Estimated by a model fitted to DFT

surrogate r²SCAN+rVV10 gives tetragonal Pd<sub>4</sub>S(001)/fcc Ni(111) a work of separation of 3.34 J/m².
surrogate r²SCAN+rVV10 predicts that rock-salt InTe(100)/pyrite-type RuTe<sub>2</sub>(100) (remark: this method failed a lab check: work of separation) has a work of separation of 1.03 J/m².
surrogate r²SCAN+rVV10 gives R-3m RbTmO2(0001) on R-3m RbTmS2(0001) a work of separation of 0.58 J/m².
surrogate r²SCAN+rVV10 gives A15 Nb<sub>3</sub>Te(100)/trigonal Ta<sub>2</sub>C(0001) a work of separation of 3.99 J/m².
surrogate r²SCAN+rVV10 gives C2/m Pt3Si(11-1) on Cmce P(010) (remark: this method failed a lab check: work of separation) a work of separation of 1.61 J/m².
surrogate r²SCAN+rVV10 gives tetragonal HfH<sub>2</sub>(101)/delafossite PtCoO<sub>2</sub>(01-12) a work of separation of 2.98 J/m².
surrogate r²SCAN+rVV10 predicts that F-43m ZnS(110) on Cmm2 V2MoO8(010) has a work of separation of 0.65 J/m².
surrogate r²SCAN+rVV10 predicts that Ti(0001) on KCl(001) (rock salt structure) (remark: this method failed a lab check: a work of adhesion's change between two substrates) has a work of separation of 0.53 J/m².
surrogate r²SCAN+rVV10 predicts that Fm-3m PbS(100) on Fm-3m Ba2MgWO6(100) has a work of separation of 1.23 J/m².
surrogate r²SCAN+rVV10 gives P6/mmm NbAu2(10-10) on I4/mcm Zr2Ni(110) a work of separation of 4.59 J/m².
surrogate r²SCAN+rVV10 predicts that I4/mmm TiAl3(101) on Fd-3m TiW(110) [bcc (110)] has a work of separation of 3.68 J/m².
surrogate r²SCAN+rVV10 gives hexagonal CdS(11-20)/tetragonal BaS<sub>3</sub>(100) a work of separation of 0.38 J/m².
surrogate r²SCAN+rVV10 predicts that hexagonal NiAs(10-10)/hexagonal Ru(10-10) has a work of separation of 3.26 J/m².
surrogate r²SCAN+rVV10 gives η′-Cu<sub>6</sub>Sn<sub>5</sub>(100)/fcc Pt(100) a work of separation of 3.64 J/m².
surrogate r²SCAN+rVV10 predicts that Zr(0001) deposited on TaN(110) (rock salt structure) (remark: this method has passed no lab check, and failed one on pairs that react) has a work of separation of 4.33 J/m².
surrogate r²SCAN+rVV10 predicts that Im-3m Ta(100) on Pm-3m LaPd3(100) has a work of separation of 4.72 J/m².